Values estimated by a neural network for possibly hypothetical materials.

With ML-r2SCAN+rVV10, we obtain for K₂SeTeTl in P2₁/m a wavelength of the dip in reflectivity of 535 nm.
Calculations on CaCuSnSr in F-43m with ML-DFT (r2SCAN) yield a wavelength of the dip in reflectivity of 549 nm.
With ML-DFT (r2SCAN), we obtain for InRh₂Sc₂ in Immm a wavelength of the dip in reflectivity of 577 nm.
With ML-DFT (r2SCAN), we obtain for Ag₂Ba₈PdPt in P2/m a wavelength of the dip in reflectivity of 423 nm.
With ML-DFT (r2SCAN), we obtain for GaGeMo in Fdd2 a wavelength of the dip in reflectivity of 447 nm.
With ML-DFT (r2SCAN), we obtain for Co₃InMn₃Ni₂W₃ in Amm2 a wavelength of the dip in reflectivity of 499 nm.
Calculations on HfN₃O₂Po₄Ti₉ in R-3m with ML-DFT (r2SCAN) yield a wavelength of the dip in reflectivity of 496 nm.
With ML-r2SCAN+U, we obtain for LaNi₃O₇Sr in Fmmm a wavelength of the dip in reflectivity of 533 nm.
Calculations on Bi₇Te in R-3m with ML-r2SCAN+rVV10 yield a wavelength of the dip in reflectivity of 670 nm.
Calculations on Sm7Zn7Si2IrPt10 in P-3m1 with ML-DFT (r2SCAN) yield a wavelength of the dip in reflectivity of 449 nm.
With ML-DFT (r2SCAN), we obtain for CaInMo₁₀ in P-62c a wavelength of the dip in reflectivity of 485 nm.
Calculations on B₂Nb₂Ni in P4/mbm with ML-DFT (r2SCAN) yield a wavelength of the dip in reflectivity of 559 nm.
Calculations on AgSr₂Zn₃ in Imm2 with ML-DFT (r2SCAN) yield a wavelength of the dip in reflectivity of 609 nm.
With ML-DFT (r2SCAN), we obtain for Co₁₆La₁₁P₁₇Sn₃Y₂ in P-6 a wavelength of the dip in reflectivity of 525 nm.
With ML-r2SCAN+rVV10, we obtain for AgCa₃N₁₀Sr₂₂ in P4mm a wavelength of the dip in reflectivity of 572 nm.
With ML-r2SCAN+rVV10, we obtain for As₂PSc₃ in Immm a wavelength of the dip in reflectivity of 505 nm.
Calculations on MgIn2Sn in Cmmm with ML-DFT (r2SCAN) yield a wavelength of the dip in reflectivity of 546 nm.
With ML-DFT (r2SCAN), we obtain for CuGaIrRh in Pmmm a wavelength of the dip in reflectivity of 606 nm.
With ML-DFT (r2SCAN), we obtain for Au₄Ga₂In₂Nd₃ in P-3m1 a wavelength of the dip in reflectivity of 466 nm.
Calculations on AlAu₃B₁₈Na₃Sr in I4mm with ML-DFT (r2SCAN) yield a wavelength of the dip in reflectivity of 529 nm.
With ML-DFT (r2SCAN), we obtain for CuSn₃Yb₅ in P6₃/mcm a wavelength of the dip in reflectivity of 639 nm.
With ML-DFT (r2SCAN), we obtain for BaHgSnSr in Amm2 a wavelength of the dip in reflectivity of 516 nm.
Calculations on La4Pd7Ge6 in Im-3m with ML-DFT (r2SCAN) yield a wavelength of the dip in reflectivity of 503 nm.
With ML-DFT (r2SCAN), we obtain for AgPdWZn in F-43m a wavelength of the dip in reflectivity of 477 nm.